* Ca$_4$Hf$_3$SnS$_4$O$_8$ (C2/c): ML-r²SCANh high-frequency dielectric constant 4.48
* Ca3MgTe4 (Pc): ML-HSE06 high-frequency dielectric constant 5.17